Predictions of a model fitted to DFT for materials that may not exist:

Q: What does ML-r²SCAN give for La₃Ir₃NpSe₈ (P4₁2₁2, No. 92)?
A: The effective electron mass in the c direction is 1.7 m_0.

Task: estimate the ML-r2SCAN+rVV10 result for HfSnSe₃ (Pnma, No. 62).
Answer: effective electron mass in the c direction 5 m_0